These calculated values have been blurred a little, so none is exact

Calculations on the interstitial W atom in charge state +3 in wurtzite GaN (unpaired electrons: 1) with approximate HSE06 yield an activation energy for migration (within the (0 0 1) plane) of 1.26 eV. Calculations on Na(i), q = +1 in θ-Al2O3 with approximate HSE06 yield a diffusion barrier (along [0 1 0]) of 0.22 eV. Calculations on Hf-site Ti with an adjacent Hf vacancy [-4] in HfO2 (monoclinic) with approximate r2SCAN yield a migration barrier (along [0 0 1]) of 2.26 eV. Calculations on palladium migration by the interstitial mechanism in YF3 (Pnma) (orthorhombic, charge +2, unpaired electrons: 2) with approximate r2SCAN (remark: If the spin changes on the way, to 0 unpaired electrons, the barrier in HSE06 could be as low as 1.63 eV) yield an activation energy for migration (along [0 1 0]) of 2.13 eV. Calculations on Mg substituting Ti and migrating via a Ti vacancy in TiSi2 (C54) with approximate r2SCAN (remark: 2 of the search's elastic bands or relaxations gave no result, which could hide a lower path) yield an energy barrier for diffusion (excluding formation) (in all three dimensions) of 4.19 eV. With approximate r2SCAN, we obtain for the 0 state of the interstitial S atom in orthorhombic Si2N2O a migration energy (along [0 0 1]) of 0.29 eV. With approximate HSE06, we obtain for Fe_int carrying total charge +3 in Ga2O3 (β-phase, unpaired electrons: 5) a long-range migration barrier (along [0 1 0]) of 0.93 eV. With approximate r2SCAN, we obtain for interstitial nitrogen diffusion in ZrSiO4 (I41/amd) (zircon-type, charge +3) a migration barrier (in all three dimensions) of 2.28 eV. With approximate r2SCAN, we obtain for migration of interstitial zirconium in GaAs (F-43m) (zinc-blende, charge +2, unpaired electrons: 2) (remark: The search reached its limit of time before it had tried every likely hop, so a lower path is likelier than usual; If the spin changes on the way, to 0 unpaired electrons, the barrier in r2SCAN could be as low as 1.20 eV; If the spin changes on the way, to 0 unpaired electrons, the barrier in HSE06 could be as low as 1.32 eV) a migration barrier (in all three dimensions) of 2.01 eV. With approximate HSE06, we obtain for the interstitial S atom, q = 0 in GaSb (zinc-blende) (remark: The final single points moved r2SCAN's barrier by -0.23 eV, so it depends on the k-points, or on which electronic state a run finds) a hopping barrier for long-range diffusion (in all three dimensions) of 1.19 eV. With approximate r2SCAN, we obtain for the interstitial C atom in charge state +4 in Y2O3 (Ia-3) (bixbyite) a rate-limiting migration barrier (in all three dimensions) of 1.4 eV. Calculations on the Pd interstitial, q = +2 in YOF (R-3m) (rhombohedral) with approximate r2SCAN (remark: In r2SCAN the search met a form with two or more host atoms on other elements' sites, 2.6 eV under the path's top; The r2SCAN search in 96 sites also met a path whose top is at only about 2.2 eV) yield a rate-limiting migration barrier (within the (0 0 1) plane) of 2.8 eV.